Estimated by a model fitted to DFT

With estimated HSE, we obtain for the Zn_{Ti}–Nb_{Ti} center in anatase (O2Ti) an E_bind (Nb_{Ti}^+ + Zn_{Ti}^+ ⇌ (Nb_{Ti}–Zn_{Ti})^2+, positive if bound) of 0.09 eV.
Calculations on the V_{Sn}–Sc_{Sn} center in rutile O2Sn with surrogate HSE yield an E_bind (Sc_{Sn}^- + V_{Sn}^2- ⇌ (Sc_{Sn}–V_{Sn})^3-, positive if bound) of 0.1 eV.
With ML-HSE, we obtain for the Cu_{i}–Al_{Ge} center in diamond-cubic Ge an E_bind (neutral defects, positive if bound) of 1.17 eV.
Calculations on the Y_{Zr}–B_{Zr} center in zircon (O4SiZr) with ML-predicted HSE yield an E_bind (Fermi energy at mid-gap, positive if bound) of 0.04 eV.
With surrogate HSE, we obtain for the N_{i}–Au_{Si} center in diamond cubic Si (Fd-3m) an E_bind (neutral defects, positive if bound) of 1.46 eV.
With surrogate HSE, we obtain for the Cu_{i}–Cd_{Si} center in zircon-type HfO4Si an E_bind (Fermi energy at the conduction band edge, positive if bound) of -0.1 eV.
With ML-predicted HSE, we obtain for B-site Zn neighboring B-site Si in hexagonal BN an E_bind (Si_{B}^0 + Zn_{B}^- ⇌ (Si_{B}–Zn_{B})^-, positive if bound) of 0.5 eV.
Calculations on the Zr_{Ge}–La_{Ge} center in hexagonal GeO2 with ML-HSE yield an E_bind (neutral defects, positive if bound) of 0.48 eV.
Calculations on P on Zn's site next to S on O's site in InGaZnO4 (P2/m) (an ordered alloy) with ML-HSE yield an E_bind (P_{Zn}^3+ + S_{O}^4+ ⇌ (P_{Zn}–S_{O})^7+, positive if bound) of -2.35 eV.
Calculations on the N_{i}–F_{As} center in ZB AsGa with ML-estimated HSE yield an E_bind (F_{As}^2+ + N_{i}^- ⇌ (F_{As}–N_{i})^+, positive if bound) of 2.27 eV.
With ML-estimated HSE, we obtain for the Ti_{Hf}–Ta_{Hf} center in monoclinic HfO2 (P21/c) an E_bind (Ta_{Hf}^- + Ti_{Hf}^- ⇌ (Ta_{Hf}–Ti_{Hf})^2-, positive if bound) of 0.01 eV.
Calculations on Ti on Si's site next to vanadium (V, which isn't a vacancy) on Si's site in 4H-SiC (P63mc) with ML-HSE yield an E_bind (Fermi energy at the conduction band edge, positive if bound) of 0.06 eV.
Calculations on the Cl_{i}–Si_{S} center in molybdenite (MoS2) (P63/mmc) with estimated HSE yield an E_bind (neutral defects, positive if bound) of 1.55 eV.
Calculations on the O_{i}–Au_{Ge} center in zinc-blende Si0.5Ge0.5 (F-43m) (ordered alloy phase) with surrogate HSE yield an E_bind (neutral defects, positive if bound) of 0.56 eV.
Calculations on the Cu_{Al}–C_{Al} center in α-Al2O3 (R-3c) with surrogate HSE yield an E_bind (C_{Al}^3- + Cu_{Al}^2- + 2 e⁻ ⇌ (C_{Al}–Cu_{Al})^7-, positive if bound) of 0.14 eV.
With ML-predicted HSE, we obtain for the H_{i}–Re_{B} center in zinc-blende AsB an E_bind (Re_{B}^+ + H_{i}^0 ⇌ (Re_{B}–H_{i})^+, positive if bound) of 1.56 eV.